Throughout this document, values are a machine-learned model's estimates of what the named functional would produce, not calculations or measurements. Some random noise has been added.

For the Bi(0001)/Ta-terminated TaB2(0001) interface after the addition of sulfur at a dose of 1.1e15 cm^-2 (remark: not checked against measurements), we find the ML-predicted r²SCAN film-substrate work of separation (including relaxation, with the impurity remaining on the surface where it is more stable) to be about 0.0 J/m^2.
ML-predicted r²SCAN+rVV10 interfacial work of separation for the W(110)-on-V-terminated V3Si(001) interface carrying 13.8 atoms/nm² of hydrogen (remark: this method has passed no lab check, and failed one on pairs that react): about 3.22 J/m^2.
Modelling Mo(110) in contact with rock salt-structured TaN(001) across an interface containing a sheet density of 1.1e15 carbon atoms per cm² (remark: not checked against measurements) with ML-predicted r²SCAN, one finds that the film-substrate work of separation (including relaxation, with the impurity remaining on the surface where it is more stable) is about 2.95 J/m^2.
Our ML-predicted r²SCAN estimate of the relaxed work of separation (cost per unit area of detaching the film, with the impurity on the more favourable face) for Sn(100) in contact with Al-terminated V2AlC(0001) across an interface containing 2.6 atoms of nitrogen per square nanometre (remark: not checked against measurements) is 0.9 J/m^2.
ML-predicted r²SCAN+rVV10 predicts the relaxed work of separation (impurity left on the energetically preferred surface) for the Pd(111)-on-S-terminated Ti2SC(0001) interface carrying chromium at 1/4 monolayer coverage (remark: this method has passed no lab check, and failed one on pairs that react) to be about 2.98 J/m^2.
Turning to Pt(001) on β-silicon nitride-structured Si3N4(0001) with 3.3e14 fluorine atoms per square centimetre where the two meet (remark: not checked against measurements), the ML-predicted r²SCAN relaxed separation energy per unit area amounts to 0.7 J/m^2.
Evaluating the work of adhesion (energy per area to part the interface into relaxed surfaces, leaving the impurity where the energy is lower) for the W(110)/MgO(001) boundary decorated with an amount of chlorine equivalent to 1 ML (remark: this method failed a lab check: a work of adhesion's change between two substrates) with ML-predicted r²SCAN+rVV10 gives about 1.0 J/m^2.
The work of separation (relaxed, with the impurity staying on whichever surface gives the lower energy) for an interface holding an amount of oxygen equivalent to 0.36 ML between Co(0001) and ScPO4(100) (remark: not checked against measurements), according to ML-predicted r²SCAN, is about 0.23 J/m^2.
With exchange and correlation described by ML-predicted r²SCAN, the interfacial work of separation for Al(001) on TaSi2(0001) with 4.1e14 atoms/cm² of nitrogen trapped beneath the film (remark: not checked against measurements) is about 2.3 J/m^2.
The entry for the Au(111)/B-terminated ReB2(0001) interface with 11.8 atoms of chlorine per square nanometre (remark: this method has passed no lab check, and failed one on pairs that react) records the ML-predicted r²SCAN+rVV10 relaxed adhesion energy (work per area to split the interface, minimized over which surface keeps the impurity) as 1.1 J/m^2.
Evaluating the relaxed separation work for SrF2(111) covered first with oxygen at a coverage of 0.20 ML and then with Pt(001) (remark: this method failed a lab check: a work of adhesion's change between two substrates) with ML-predicted r²SCAN+rVV10 gives 0.8 J/m^2.
If ML-predicted r²SCAN is used for Mo(110) in contact with rutile-structured SiO2(100) across an interface containing nitrogen at an areal density of 9.0 nm^-2 (remark: not checked against measurements), the resulting relaxed work of separation is about 0.54 J/m^2.
